Neural-network predictions for real and hypothetical materials:

Calculations on Ga₂Ge₂O₇ in #12 with ML-r²SCAN yield an elastic stiffness constant C66 of 59 GPa.
Calculations on PdRh₂Zn₂B in #123 with ML-r²SCAN yield an elastic stiffness constant C66 of 74 GPa.
Calculations on RbSrBr₃ in #127 with ML-r2SCAN+rVV10 yield an elastic stiffness constant C66 of 11 GPa.
Calculations on MoPt₂W in #123 with ML-r²SCAN yield an elastic stiffness constant C66 of 163 GPa.
With ML-r²SCAN, we obtain for La2GaSb3Pd6Pt4 in P-4m2 an elastic stiffness constant C66 of 26 GPa.
With ML-r²SCAN, we obtain for HfRh2In4 in I4/mmm an elastic stiffness constant C66 of 64 GPa.
Calculations on KNb(SO₄)₂ in #12 with ML-r2SCAN+U yield an elastic stiffness constant C66 of 21 GPa.
Calculations on Ca3Pt4In7 in C2/m with ML-r²SCAN yield an elastic stiffness constant C66 of 31 GPa.
With ML-r²SCAN, we obtain for Y2Pt3Si in Pmc21 an elastic stiffness constant C66 of 49 GPa.
With ML-r²SCAN, we obtain for Y₂MgCu₄Ge₂Si₂ in #71 an elastic stiffness constant C66 of 74 GPa.
With ML-r2SCAN+rVV10, we obtain for C₃₀H₃₀Gd₂Ti₂O₁₆ in #2 an elastic stiffness constant C66 of 12 GPa.
Calculations on C₁₃H₁₁IO₂ in #4 with ML-r2SCAN+rVV10 yield an elastic stiffness constant C66 of 6 GPa.
With ML-r²SCAN, we obtain for Zr4RhAg3 in Pm an elastic stiffness constant C66 of 48 GPa.
With ML-r²SCAN, we obtain for C2AS (Ca₂Al₂SiO₇) in #4 an elastic stiffness constant C66 of 56 GPa.
Calculations on SrAu₂(WO₄)₄ in #12 with ML-r²SCAN yield an elastic stiffness constant C66 of 26 GPa.
Calculations on Sn₃B₁₀GeO₂₀ in #12 with ML-r²SCAN yield an elastic stiffness constant C66 of 39 GPa.